Similarly, the ML-estimated band gap E_g of VKLi₂O₄ is 3.8 eV.
One useful number: K0.2Na0.8Sb5O8 has an ML-estimated band gap energy of 2.91 electronvolts.
The ML-estimated E_g of CsPbBr₂.₂Cl₀.₈ (Pnma) is roughly 2.38 electron volts.
The tabulated ML-estimated band gap of Sm3LaS6 is 2.10 eV.